Estimated by a model fitted to DFT

{"compound": "monoclinic gallia", "system": "S–P defect pair (S_O–P_Ga)", "method": "surrogate HSE06", "binding energy (positive if they attract) (P_Ga(0) + S_O(0) → P_Ga–S_O(0)) [eV]": 0.33}
{"compound": "B4 zinc monoxide", "system": "Zn–Li defect pair (Zn_i–Li_i)", "method": "estimated HSE06", "binding energy (positive if they attract) (between neutral defects) [eV]": -0.32}
{"compound": "InGaZnO4 (indium gallium zinc oxide)", "space_group": "P2/m, #10", "system": "H–K defect pair (H_i–K_Ga), an ordered alloy", "method": "ML-predicted HSE06", "binding energy (positive if they attract) (K_Ga(-2) + H_i(+1) → K_Ga–H_i(-1)) [eV]": 1.33}
{"compound": "m-hafnium dioxide", "system": "K–Si defect pair (K_i–Si_O)", "method": "surrogate HSE06", "binding energy (positive if they attract) (Fermi level at the conduction band's bottom) [eV]": 0.57}
{"compound": "theta-Al2O3", "space_group": "C2/m", "system": "In on Al's site next to Mg on Al's site", "method": "estimated HSE06", "binding energy (positive if they attract) (Fermi level at mid-gap) [eV]": 0.02}
{"compound": "cubic yttrium(III) oxide", "system": "N–N defect pair (N_O–N_O)", "method": "surrogate HSE06", "binding energy (positive if they attract) (Fermi level at mid-gap) [eV]": 0.34}
{"compound": "cubic diamond (carbon)", "system": "O–Cu defect pair (O_i–Cu_i)", "method": "surrogate HSE06", "binding energy (positive if they attract) (between neutral defects) [eV]": 1.48}
{"compound": "rutile GeO2", "space_group": "P42/mnm", "system": "Ca on Ge's site next to Y on Ge's site", "method": "ML-estimated HSE06", "binding energy (positive if they attract) (Ca_Ge(+1) + Y_Ge(0) → Ca_Ge–Y_Ge(+1)) [eV]": 1.23}
{"compound": "c-elemental silicon", "system": "Fe–Cl defect pair (Fe_i–Cl_i)", "method": "ML-estimated HSE06", "binding energy (positive if they attract) (Fermi level at mid-gap) [eV]": 0.44}
{"compound": "ordered Hf0.5Zr0.5O2", "space_group": "Pc, #7", "system": "Ta–Al defect pair (Ta_Zr–Al_Hf), an ordered alloy", "method": "ML-HSE06", "binding energy (positive if they attract) (Al_Hf(-1) + Ta_Zr(0) → Al_Hf–Ta_Zr(-1)) [eV]": 0.11}
{"compound": "alpha-quartz silicon(IV) oxide", "space_group": "P3221, #154", "system": "Te–Nb defect pair (Te_O–Nb_Si)", "method": "ML-estimated HSE06", "binding energy (positive if they attract) (Nb_Si(-1) + Te_O(0) → Nb_Si–Te_O(-1)) [eV]": 1.46}
{"compound": "wurtzite gallium mononitride", "space_group": "P63mc, #186", "system": "Be–S defect pair (Be_i–S_N)", "method": "ML-HSE06", "binding energy (positive if they attract) (S_N(+1) + Be_i(+2) + 2 e⁻ → S_N–Be_i(+1)) [eV]": -0.38}
{"compound": "monoclinic zirconium oxide", "system": "Se–Nb defect pair (Se_O–Nb_Zr)", "method": "ML-HSE06", "binding energy (positive if they attract) (Fermi level at mid-gap) [eV]": 0.27}
{"compound": "beta-trisilicon tetranitride", "system": "vacancy–Lu defect pair (V_N–Lu_Si)", "method": "ML-predicted HSE06", "binding energy (positive if they attract) (Fermi level at mid-gap) [eV]": 2.57}
{"compound": "2H-MoS2", "space_group": "P63/mmc", "system": "F on S's site next to In on Mo's site", "method": "surrogate HSE06", "binding energy (positive if they attract) (F_S(0) + In_Mo(-2) → F_S–In_Mo(-2)) [eV]": 0.92}
{"compound": "4H-carborundum", "system": "C–Ge defect pair (C_i–Ge_C)", "method": "estimated HSE06", "binding energy (positive if they attract) (Ge_C(0) + C_i(-1) → Ge_C–C_i(-1)) [eV]": 0.26}